None of the values below was calculated or measured; each is a machine-learned estimate of what the named method would yield. Some random noise has been added.

Modelling antimony at a site normally held by Si placed at the RhGa (relaxed from COD 1540930)-on-Si(111) interface (remark: an idealized interface) with ML-estimated DFT (r2SCAN), one finds that the segregation energy per atom (most stable interface position minus a position inside the semiconductor) is -1.2 eV.
The predicted interfacial segregation energy for a single tantalum interstitial at the interface between a-Sc$_{0.6}$La$_{0.4}$O$_{1.5}$ and Si(100) (remark: an idealized interface; a learned potential made the glass), using ML-estimated DFT (r2SCAN), is -2.9 eV.
In the ML-estimated DFT (r2SCAN) description of an extra vanadium atom between lattice sites at the interface of Si(100) with an overlayer of HfIr$_{3}$ (remark: an idealized interface), the segregation energy (dopant energy at the best interface site minus that inside the semiconductor) is about -3.16 eV.
Result for the sodium interstitial located at the Si(100)/Au$_{3}$Cu boundary (remark: an idealized interface), ML-estimated DFT (r2SCAN) level, dopant segregation energy (best interface site relative to the semiconductor interior, negative if the interface is preferred): -2.2 eV.
Q: What is the ML-estimated DFT (r2SCAN) segregation energy (minimum dopant energy over interface sites minus its energy within the semiconductor) for interstitial sulfur in the interfacial region of GdSi$_{2}$ (ThSi2 type)/Ge(111) (remark: an idealized interface)? A: about -4.41 eV.
The ML-estimated DFT (r2SCAN) result for the segregation energy (dopant energy at the best interface site minus that inside the semiconductor) of sulfur at a site normally held by Si at the Si(100) face beneath a layer of Ta$_{2}$B (remark: an idealized interface) is -2.1 eV.
ML-estimated DFT (r2SCAN) segregation energy for Sr$_{5}$Ge$_{3}$ on Si(110) with a single gold interstitial at the interface (remark: an idealized interface): -3.7 eV.
The ML-estimated DFT (r2SCAN) value of the interfacial dopant segregation energy for the C_Si substitutional defect sitting between the NiGa film and the Si(111) surface (remark: an idealized interface) is -0.6 eV.
Turning to interstitial vanadium at the junction of alpha-FeSi$_{2}$ (tetragonal) and Ge(100) (remark: an idealized interface), the ML-estimated DFT (r2SCAN) best-site segregation energy amounts to -3.8 eV.
If you need the segregation energy per atom (most stable interface position minus a position inside the semiconductor) for the a-HfO$_{1.22}$N$_{0.52}$/SiGe(100) heterointerface hosting an interstitial nickel atom (remark: an idealized interface; a learned potential made the glass), ML-estimated DFT (r2SCAN) gives -0.33 eV.
In the case of tungsten at an interstitial site at the interface that Ge(111) forms with Bi (arsenic type) (remark: an idealized interface), the segregation energy (best interface site versus semiconductor bulk, negative values favour pile-up) from ML-estimated DFT (r2SCAN) is -1.4 eV.
ML-estimated DFT (r2SCAN) minimum segregation energy (interface minus semiconductor interior, at the most favourable site) for Ga on Si(110) with the P_Si substitutional defect at the interface (remark: an idealized interface): -1.7 eV.
Our ML-estimated DFT (r2SCAN) estimate of the minimum segregation energy (interface minus semiconductor interior, at the most favourable site) for substitutional boron at the Si(110) face beneath a layer of VSi$_{2}$ (remark: an idealized interface) is -0.6 eV.
Modelling an interstitial palladium atom in the interfacial region of LuSi/SiGe(100) (remark: an idealized interface) with ML-estimated DFT (r2SCAN), one finds that the interfacial dopant segregation energy is -0.9 eV.
For the bulk-to-interface segregation energy of zinc on the Si sublattice at the boundary between SiGe(110) and a film of Ca$_{5}$Ge$_{3}$ (remark: an idealized interface), ML-estimated DFT (r2SCAN) yields about -1.36 eV.
The ML-estimated DFT (r2SCAN) number for the dopant segregation energy of one carbon atom in place of a host Si atom placed at the Ti$_{5}$Sn$_{3}$-on-Si(100) interface (remark: an idealized interface) is -1.3 eV.
